compound	space group	system	functional	remark	result
Ba5Mn3O12F	P63/m	-	ML-r²SCAN+U	-	CBM effective mass 13.0 m0
amorphous Ta₂O₅-HfO₂-SiO₂-B₂O₃ (molar ratio 45.7:23.3:21.7:9.3)	-	-	ML-r²SCAN+rVV10	a learned potential made the glass	density ρ 6.50 g/cm³
CaTm₅MgS₈	Cmc2₁, no. 36	(010) surface plane	ML-r²SCAN+rVV10	-	WF 2.84 eV
Rb₂Na₂LuSi₄O₁₂	P-1, no. 2	-	ML-HSE	-	predicted VBM–CBM gap 2.46 eV
CsYMo₃W₂O₁₅	P2₁/c, no. 14	-	ML-r²SCAN+U	-	CBM effective mass 5.5 m0
YGe2NbO8	I-4m2	-	ML-r²SCAN	-	static relative permittivity 17.0
Th₂TaMoSi₂	P-4m2, no. 115	(110) surface plane	ML-r²SCAN	-	surface formation energy 1.67 J/m2
CaMnS₃	C2/c, no. 15	-	ML-r²SCAN	-	CBM effective mass 0.95 m0
Ti₅Ge₃ deposited on 4H-SiC(000-1)	-	-	ML-r²SCAN	-	interface energy 1.95 J/m2
Ti3CoO	Cmcm	(011) surface	ML-r²SCAN	-	WF 3.74 eV
Cs₅GeP₃	Pnma, no. 62	-	ML-r²SCAN	-	K_0 15.6 GPa
Hf₂ZnCd₂Ga₄Bi₂	P4/mmm, no. 123	-	ML-r²SCAN	-	K_0 65 GPa
Hf6W3Mo2Re6Zn	R-3m	-	ML-r²SCAN	-	shear modulus of elasticity 90 GPa
Ga₀.₆₂₅Al₀.₃₇₅As/Zn₀.₈₇₅Cd₀.₁₂₅S₀.₆₂₅Te₀.₃₇₅ interface, strained to MgS (001)	-	-	ML-HSE06 + spin-orbit coupling	this method failed a lab check	barrier height for electrons going from Al₀.₃₇₅Ga₀.₆₂₅As to Zn₀.₈₇₅Cd₀.₁₂₅S₀.₆₂₅Te₀.₃₇₅ -0.23 eV
Tl₄PbBi₃	Pmm2, no. 25	(011) surface plane	ML-r²SCAN	-	WF 3.83 eV
amorphous Zn69Ag17Sn14 oxide	-	-	ML-r²SCAN	a learned potential made the glass	static relative permittivity ε_r 14.1
LaBiCu2O2Se2	P4mm	Pb on Bi's site	ML-HSE	further charges may be stable	acceptor ionization energy (0/−) 0.00 eV
amorphous Al₂O₃-CaO-SiO₂ (molar ratio 42.9:48.6:8.6)	-	-	ML-r²SCAN+rVV10	a learned potential made the glass	energy of formation -3.27 eV/atom
Ca₃Zn₇Si₁₅O₃₆	Cmme, no. 67	-	ML-r²SCAN+U and HSE06	-	static relative permittivity 6.9
NdBi₃O₄Cl₄	Pmm2, no. 25	(011) surface plane	ML-r²SCAN	4f levels left out	ionization potential 6.83 eV
Ba3HfSe5	P-1	-	ML-r²SCAN	-	effective mass (holes) 0.98 m0
TcP₄Pd₉Pt₆	P4/mmm, no. 123	-	ML-r²SCAN	-	K_0 209 GPa
C₁₀H₁₆O₄	P2₁, no. 4	(001) surface plane	ML-r²SCAN+rVV10	-	surface formation energy 0.10 J/m2
MgGe₂Sb	P1, no. 1	-	ML-r²SCAN	-	ρ(300 K) 76 μΩ cm